Surrogate-model predictions

4H-carborundum, pair made of a vanadium dopant on a Si site and an interstitial K atom / surrogate HSE06 hybrid DFT / binding energy E_b (vanadium_Si[0] + K_i[+] ⇌ (vanadium_Si-K_i)[+], isolated defects minus complex) 0.45 eV
alpha-quartz silicon dioxide (P3221), F-Li pair (F_i–Li_i) / estimated HSE06 hybrid DFT / binding energy E_b (neutral pair from neutral constituents, isolated defects minus complex) 6.88 eV